Surrogate-model predictions

Formula & Space group & Case & Theory & Remark & Result \\
\hline
Au & Fm-3m & He interstitial, fcc & surrogate r2SCAN & - & migration enthalpy 0.19 eV \\
monoclinic Ga2O3 & - & one C atom in an interstitial position directly beside the Re-on-Ga substitution & ML-predicted HSE06 & shallow levels aren't counted & +1/0 level, VBM-referenced 3.4 eV \\
wurtzite AlN & P63mc & Ta on the Al sublattice in the first coordination shell of the O_i defect & ML-predicted HSE06 & - & binding energy evaluated at the conduction band's bottom 0.77 eV \\
zinc-blende CdTe & F-43m & titanium at a cadmium site next to a cobalt atom at an interstitial site & ML-HSE06 & - & binding energy of the neutral pair 0.27 eV \\
2H-MoS2 & P63/mmc & Mg substituting for Mo next to W in place of one Mo atom & ML-estimated HSE06 & shallow levels aren't counted & -1/-2 ionization level above the VBM 0.6 eV \\
sinoite (Si2N2O) & - & single Ga atom replacing N directly beside one Mg atom in place of a host Si atom & ML-HSE06 & - & fixed-charge binding energy (q = -4) -2.09 eV \\
bixbyite Y2O3 & - & Li occupying one Y site in the first coordination shell of an interstitial H atom & ML-HSE06 & shallow levels aren't counted & ε(0/-1) above the valence band maximum 1.02 eV \\
InP & F-43m & 0 state of Pt_int, zinc-blende & ML-predicted r2SCAN & - & migration enthalpy 0.74 eV \\
tetragonal SrTiO3 & I4/mcm & one As atom in place of a host Sr atom directly beside an empty O lattice site & ML-HSE06 & - & charge-conserving binding energy for As_Sr(+3) + v_O(+2) → As_Sr–v_O(+5) 0.28 eV \\
monoclinic ZrO2 & P21/c & complex of magnesium in place of one zirconium atom and an extra, interstitial nitrogen atom & estimated HSE06 & - & binding energy (positive if they attract) (Fermi level at the host's own trapped hole's level) 1.33 eV \\
crystalline InGaZnO4, with Ga and Zn ordered in rows & - & complex of Al at an In site and Sn in place of one Ga atom & ML-estimated HSE06 & - & binding energy for all-neutral constituents 0.05 eV \\
Hf0.5Zr0.5O2 in hafnia's polar orthorhombic form, with Hf and Zr in alternate (001) planes & - & nearest-neighbor pair of Si at a Hf site and As replacing a Hf atom & ML-predicted HSE06 & - & energy gain upon As_Hf(-3) + Si_Hf(0) → As_Hf–Si_Hf(-3) 0.7 eV \\
rutile SnO2 & - & Si_O substitutional defect adjacent to the Ta_Sn substitutional defect & ML-HSE06 & - & reaction energy gain for Si_O(0) + Ta_Sn(+1) → Si_O–Ta_Sn(+1) 0.38 eV \\
diamond & - & Mn at an interstitial site paired with one Si atom in place of a host C atom at nearest-neighbour distance & ML-predicted HSE06 & shallow levels aren't counted & +2/+1 transition level relative to the CBM (downward) 3.53 eV \\
bixbyite In2O3 & - & Al on the In sublattice directly beside Ca on the In sublattice & ML-predicted HSE06 & shallow levels aren't counted & +2/+1 charge-state transition energy above the VBM 0.13 eV \\
alpha-GaN & - & nearest-neighbour pair of Sr on the Ga sublattice and Sc at a site normally held by Ga & ML-HSE06 & - & binding energy (Fermi level at mid-gap) 0.01 eV \\